Estimates for ideal, clean interfaces

Fd-3m SrPd2(100) on Im-3m Na(100); ML-predicted r²SCAN+rVV10; work of separation 1.2 J/m²
MnIr (101) (P4/mmm) on a CoPt (101) (P4/mmm) substrate; ML-predicted r²SCAN+rVV10; work of separation 4.6 J/m²
yttrium monoselenide (100) (Fm-3m) on a barium calcium tungstate (110) (I4/m) substrate; ML-predicted r²SCAN+rVV10 (remark: this method failed a lab check: work of separation); work of separation 1.6 J/m²
triiron silicide (110) (Fm-3m) on a copper gallium diselenide (101) (I-42d) substrate; ML-predicted r²SCAN+rVV10 (remark: this method failed a lab check: work of separation); work of separation 1.6 J/m²
barium bismuthate (111) (C2/m) on an indium phosphide (100) (F-43m) substrate; ML-predicted r²SCAN+rVV10; work of separation 1.8 J/m²
TiRe (110) (Pm-3m) on a Ta3B2 (100) (P4/mbm) substrate; ML-predicted r²SCAN+rVV10; work of separation 5.4 J/m²
Fd-3m LuRh2(100) on Pnma SrCO3(101); ML-predicted r²SCAN+rVV10 (remark: this method failed a lab check: work of separation); work of separation 1.4 J/m²
Sb2TeSe2 (0001) (R3m) on a calcium chromate (100) (I41/amd) substrate; ML-predicted r²SCAN+rVV10; work of separation 0.3 J/m²
Pm-3m Ti3InN(110) on R-3c AlF3(10-14); ML-predicted r²SCAN+rVV10 (remark: this method failed a lab check: work of separation); work of separation 1.3 J/m²
CoGa (110) (Pm-3m) on a tungsten (110) (Pm-3n) substrate; ML-predicted r²SCAN+rVV10; work of separation 4.5 J/m²
ErAuSn (110) (F-43m) on a ceria (110) (Fm-3m) substrate; ML-predicted r²SCAN+rVV10; work of separation 2 J/m²
aluminum (001) coating on rhenium diboride (11−20); ML-predicted r²SCAN+rVV10 (remark: this method has passed no lab check, and failed one on pairs that react); work of separation 3.8 J/m²
MgAg (110) (Pm-3m) on a BeO2H2 (001) (P212121) substrate; ML-predicted r²SCAN+rVV10 (remark: this method failed a lab check: work of separation); work of separation 0.7 J/m²
titanium disilicide (010) (Cmcm) on a sodium iodide (100) (Fm-3m) substrate; ML-predicted r²SCAN+rVV10 (remark: this method failed a lab check: work of separation); work of separation 0.5 J/m²
P21/c Pd7Se2(001) on Fd-3m La2Sn2O7(100); ML-predicted r²SCAN+rVV10 (remark: this method failed a lab check: work of separation); work of separation 1.7 J/m²
PdCu3 (100) (Pm-3m) on a TiTc (110) (Pm-3m) substrate; ML-predicted r²SCAN+rVV10; work of separation 3.9 J/m²
P42/mnm MoO2(001) on I4/m Ti5Se4(110); ML-predicted r²SCAN+rVV10; work of separation 1.5 J/m²
scandium monogermanide (001) (Cmcm) on an YGe3 (010) (Cmcm) substrate; ML-predicted r²SCAN+rVV10; work of separation 1.9 J/m²
chromium dioxide (100) (P42/mnm) on a calcium telluride (100) (Fm-3m) substrate; ML-predicted r²SCAN+rVV10 (remark: this method failed a lab check: work of separation); work of separation 1.3 J/m²
Nb3Si2 (111) (P4/mbm) on a scandium digermanide (010) (Cmcm) substrate; ML-predicted r²SCAN+rVV10; work of separation 3.4 J/m²
copper (100) (Fm-3m) on a Ge4As2Te7 (0001) (R-3m) substrate; ML-predicted r²SCAN+rVV10 (remark: this method failed a lab check: work of separation); work of separation 1.3 J/m²
Fd-3m ZrMo2(100) on P2/c MgWO4(110); ML-predicted r²SCAN+rVV10 (remark: this method failed a lab check: work of separation); work of separation 2.1 J/m²
I4/mmm Y2BiO2(001) on Pnma Cr3C(011); ML-predicted r²SCAN+rVV10; work of separation 2.8 J/m²
Co2FeAl (110) (Fm-3m) on an Y2BiO2 (001) (I4/mmm) substrate; ML-predicted r²SCAN+rVV10; work of separation 2.9 J/m²
tantalum carbide (100) (Fm-3m) on a Ta3AlC2 (0001) (P63/mmc) substrate; ML-predicted r²SCAN+rVV10; work of separation 4 J/m²
LaNi2 (110) (Fd-3m) on a LaZn (110) (Pm-3m) substrate; ML-predicted r²SCAN+rVV10; work of separation 2.3 J/m²
dysprosium (0001) (P63/mmc) on a strontium orthovanadate (0001) (R-3m) substrate; ML-predicted r²SCAN+rVV10 (remark: this method failed a lab check: work of separation); work of separation 1.3 J/m²
gallium phosphide (100) (F-43m) on a K3OI (100) (Pm-3m) substrate; ML-predicted r²SCAN+rVV10; work of separation 2 J/m²
Al5C3N (0001) (P63/mmc) on a CuBS2 (110) (I-42d) substrate; ML-predicted r²SCAN+rVV10; work of separation 0.5 J/m²
molybdenum (110) coating on molybdenum trioxide (100); ML-predicted r²SCAN+rVV10 (remark: this method failed a lab check: a work of adhesion's change between two substrates); work of separation 2.5 J/m²
HfIr3 (111) (Pm-3m) on a titanium (10-11) (P63/mmc) substrate; ML-predicted r²SCAN+rVV10; work of separation 5.5 J/m²
ruthenium aluminide (110) coating on iridium oxide (101); ML-predicted r²SCAN+rVV10 (remark: this method has passed no lab check, and failed one on pairs that react); work of separation 3.7 J/m²